Estimates from a network trained on simulations for real and hypothetical materials (not calculations)

When ReGaGe [I4mm] is calculated with ML-HSE06, the predicted band-gap energy is 0.36 eV.

When CrSr2F8 [P-1, #2] is calculated with ML-r2SCAN+U, the CBM effective mass is 18.8 m₀.